Approximate values from a learned model (not calculations).

Crystal	Space group	System	Method	Migration barrier [eV]
ZrSr₆O₈	Fm3̄m, cubic	strontium vacancy migration, ion charge: 2, path: the easiest	ML-HSE06 on a learned potential's paths	1.02
PaO2Cl	Cmcm	O migration by the vacancy mechanism, charge: -2, path: the easiest	ML-r²SCAN on a learned potential's paths	0.69
ZnO	Fm3̄m, cubic	oxygen vacancy migration, ion charge: -2, path: the easiest	ML-r²SCAN on a learned potential's paths	1.41
MoWO₆	Amm2, orthorhombic	molybdenum vacancy migration, ion charge: 3, path: the easiest	ML-r²SCAN on a learned potential's paths	2.38
Nb₃TaLi₄O₁₂	R3, rhombohedral	lithium vacancy migration, ion charge: 1, path: the easiest	ML-r²SCAN on a learned potential's paths	1.26
AgRuTaO6	P312	O migration by the vacancy mechanism, path: the easiest	ML-r²SCAN+U on a learned potential's paths	0.74
Ba8P2Pd3Au4	C2/m	P migration by the interstitial mechanism, path: the easiest	ML-r²SCAN on a learned potential's paths	0.81
TaCd₂Na₃O₆	C2/m, monoclinic	oxygen vacancy migration, ion charge: -2, path: the easiest	ML-HSE06 on a learned potential's paths	0.98
Bi₃LaO₆	P1̄, triclinic	lanthanum hopping between interstitial positions, ion charge: 4, path: the easiest	ML-r²SCAN on a learned potential's paths	1.23
MnN	Cmcm, orthorhombic	nitrogen vacancy migration, path: the easiest	ML-r²SCAN on a learned potential's paths	1.43
Ag₂ZrB₂O₆	C2/m, monoclinic	boron vacancy migration, ion charge: 2, path: the easiest	ML-r²SCAN on a learned potential's paths	1.52
Pt₃Pd₁₂Sc	Cmcm, orthorhombic	palladium hopping between interstitial positions, path: the easiest	ML-r²SCAN on a learned potential's paths	0.41